Machine-learning estimates, not calculations

## rutile GeO2 (space group P42/mnm), Ga on Ge's site next to In on Ge's site
surrogate HSE06 results
remark: shallow levels aren't counted
transition level above valence band (-1/-2): 0.93 eV

## monoclinic hafnium oxide, pair made of a substitutional Al impurity at the Hf site and N in an interstitial position
surrogate HSE06 results
binding energy (positive if they attract) (between neutral defects): 3.05 eV

## zinc blende gallium arsenide (space group No. 216), S diffusing interstitially, 2- charge state
estimated HSE06 results
migration barrier: 1.14 eV

## zircon-type hafnium silicate, pair made of a substitutional N impurity at the O site and a substitutional Ta impurity at the Hf site
ML-estimated HSE06 results
binding energy (positive if they attract) (N_O(+4) + Ta_Hf(+1) → N_O–Ta_Hf(+5)): -1.43 eV

## rutile TiO2 (space group P42/mnm), O on Ti's site next to interstitial Cr
ML-estimated HSE06 results
remark: shallow levels aren't counted
transition level above valence band (-2/-3): 3.32 eV

## wurtzite ZnO (space group P63mc), interstitial F next to interstitial Na
ML-estimated HSE06 results
binding energy (positive if they attract) (F_i(-1) + Na_i(+1) → F_i–Na_i(0)): 0.79 eV

## YOF (space group R-3m), Mn migration by the vacancy mechanism, rhombohedral, on Y's site, paired with a vacancy of Y, charge -2
surrogate HSE06 results
migration barrier: 3.05 eV

## IGZO (space group No. 10), pair made of Be in an interstitial position and a native O interstitial, chemically ordered alloy
surrogate HSE06 results
remark: shallow levels aren't counted
transition level above valence band (+2/0): 1.57 eV